Estimates for ideal, clean interfaces

1. hexagonal ScB2(0001)/cubic Cu3Au(100): surrogate r2SCAN+rVV10 work per unit area to separate the interface into two free surfaces 4.62 J/m^2
2. P63/mmc Cd(10-10) on I4/mcm Hf2Ge(211): surrogate r2SCAN+rVV10 work per unit area to separate the interface into two free surfaces 2.16 J/m^2
3. cubic ScPt3(110)/orthorhombic SrGd2O4(001): surrogate r2SCAN+rVV10 (remark: this method failed a lab check: work of separation) work per unit area to separate the interface into two free surfaces 1.72 J/m^2
4. film of Ir(111) on BeAl2O4(100): surrogate r2SCAN+rVV10 (remark: this method failed a lab check: a work of adhesion's change between two substrates) reversible work per unit area to separate the interface into two free surfaces 1.54 J/m^2
5. orthorhombic Pd7Se4(010)/tetragonal ZrH2(101): surrogate r2SCAN+rVV10 work per unit area to separate the interface into two free surfaces 2.24 J/m^2
6. Fm-3m GdSb(100) on R-3m B6P(10-11): surrogate r2SCAN+rVV10 (remark: this method failed a lab check: work of separation) work per unit area to separate the interface into two free surfaces 2.28 J/m^2
7. I4/mmm NbPd3(112) on R-3 ZnSnF6(01-12): surrogate r2SCAN+rVV10 (remark: this method failed a lab check: work of separation) work per unit area to separate the interface into two free surfaces 1.04 J/m^2
8. tetragonal CuGaSe2(101)/CaFe2O4-type SrY2O4(101): surrogate r2SCAN+rVV10 work per unit area to separate the interface into two free surfaces 0.66 J/m^2
9. P63mc InN(10-10) on R-3 CrI3(0001): surrogate r2SCAN+rVV10 work per unit area to separate the interface into two free surfaces 0.41 J/m^2
10. hexagonal LaGa2(0001)/hexagonal SrPd5(0001): surrogate r2SCAN+rVV10 work per unit area to separate the interface into two free surfaces 3.91 J/m^2
11. rhombohedral PdCoO2(0001)/cubic LaH2(111): surrogate r2SCAN+rVV10 work per unit area to separate the interface into two free surfaces 4.94 J/m^2
12. Pm-3m NdCd(100) on Fm-3m Pt(111): surrogate r2SCAN+rVV10 work per unit area to separate the interface into two free surfaces 4.55 J/m^2